Predictions of a model fitted to DFT for real and hypothetical materials (not calculations).

ML-r²SCAN + spin-orbit coupling run on CsSc(NH2)4 (space group C2/c) finished: spin splitting of the valence band = 0.00 meV